# A fitted model's guesses for possibly hypothetical materials (not simulated directly)

Compound	Space group	Case	Method	Remark	Result
magnesium cadmium sulfide (MgCd₄S₅)	#160	Cuᵢ, at the chemical potential limit most favorable to the defect	ML-r²SCAN+rVV10 with HSE06 band edges	further charges may be stable	midgap formation energy 0.78 eV
zinc copper rhodium oxide (ZnCu₃Rh₄O₁₂)	#204	-	ML-r²SCAN+U	-	predicted bandgap 0.00 eV
strontium magnesium nitride (SrMg₂N₂)	#164	Al(Mg)	ML-r²SCAN with HSE06 band edges	further charges may be stable	E(+1/0) - E_VBM 2.93 eV
Be2Si2As3P	C2	S on P's site	ML-HSE	further charges may be stable	E(0/-1) - E_VBM 1.76 eV